Neural-network predictions for known or invented materials.

[ML-r²SCAN+rVV10] amorphous Sr50Hf28Si22 oxide (remark: a learned potential made the glass): gravimetric density = 5.37 g/cc
[ML-r²SCAN+rVV10] non-crystalline ZrO2-HfO2-Ta2O5 (molar ratio 59.2:29.1:11.7) (remark: a learned potential made the glass): gravimetric density = 7.13 g/cc
[ML-r²SCAN+rVV10] non-crystalline Ta2O5-SiO2-HfO2 (molar ratio 58.7:31.7:9.5) (remark: a learned potential made the glass): gravimetric density = 6.53 g/cc
[ML-r²SCAN+rVV10] amorphous Sc39Pb34Al27 oxide (remark: a learned potential made the glass): gravimetric density = 5.61 g/cc
[ML-r²SCAN+rVV10] amorphous Si38Bi34B20Zr8 oxide (remark: a learned potential made the glass): gravimetric density = 5.06 g/cc
[ML-r²SCAN+rVV10] non-crystalline Al0.83Zr0.16B0.01O0.39N0.79 (remark: a learned potential made the glass): gravimetric density = 3.60 g/cc
[ML-r²SCAN+rVV10] non-crystalline Se64Te22Ge14 (remark: a learned potential made the glass): gravimetric density = 4.61 g/cc
[ML-r²SCAN+rVV10] non-crystalline ZnO-SnO2-Al2O3 (molar ratio 46.7:44.6:8.7) (remark: a learned potential made the glass): gravimetric density = 5.80 g/cc
[ML-r²SCAN+rVV10] non-crystalline Se73Ge22S5 (remark: a learned potential made the glass): gravimetric density = 4.05 g/cc
[ML-r²SCAN+rVV10] non-crystalline SiO2-La2O3 (molar ratio 78:22) (remark: a learned potential made the glass): gravimetric density = 4.02 g/cc
[ML-r²SCAN+rVV10] non-crystalline Sc0.58Mg0.17Al0.13Pb0.12O1.02N0.22 (remark: a learned potential made the glass): gravimetric density = 4.43 g/cc
[ML-r²SCAN+rVV10] amorphous Al60Ta23W17 oxide (remark: a learned potential made the glass): gravimetric density = 5.25 g/cc
[ML-r²SCAN+rVV10] non-crystalline SiO2-Na2O-Al2O3 (molar ratio 87:6.2:6.8) (remark: a learned potential made the glass): gravimetric density = 2.29 g/cc
[ML-r²SCAN+rVV10] non-crystalline HfO2-ZrO2-Ta2O5-PbO (molar ratio 58.4:22.7:8.1:10.8) (remark: a learned potential made the glass): gravimetric density = 8.33 g/cc
[ML-r²SCAN] a-Zr70Co21Nb9 (remark: a learned potential made the glass): gravimetric density = 7.06 g/cc
[ML-r²SCAN] a-Ca66Ti23La11 (remark: a learned potential made the glass): gravimetric density = 2.35 g/cc
[ML-r²SCAN] a-Zr62B25Co13 (remark: a learned potential made the glass): gravimetric density = 6.53 g/cc
[ML-r²SCAN+rVV10] non-crystalline SrO-HfO2-Ta2O5-Nb2O5 (molar ratio 49.4:32.9:11.8:5.9) (remark: a learned potential made the glass): gravimetric density = 6.48 g/cc
[ML-r²SCAN+rVV10] non-crystalline PbO-TeO2 (molar ratio 65:35) (remark: a learned potential made the glass): gravimetric density = 7.32 g/cc
[ML-r²SCAN+rVV10] non-crystalline Ta2O5-WO3-Al2O3-TiO2 (molar ratio 30:48.6:12.9:8.6) (remark: a learned potential made the glass): gravimetric density = 5.87 g/cc
[ML-r²SCAN+rVV10] non-crystalline ZrO2-BaO (molar ratio 77:23) (remark: a learned potential made the glass): gravimetric density = 5.35 g/cc
[ML-r²SCAN+rVV10] amorphous In58K34Mo8 oxide (remark: a learned potential made the glass): gravimetric density = 5.46 g/cc
[ML-r²SCAN+rVV10] non-crystalline SrO-Bi2O3 (molar ratio 91.3:8.7) (remark: a learned potential made the glass): gravimetric density = 5.20 g/cc
[ML-r²SCAN+rVV10] amorphous B74Si26 oxide (remark: a learned potential made the glass): gravimetric density = 2.05 g/cc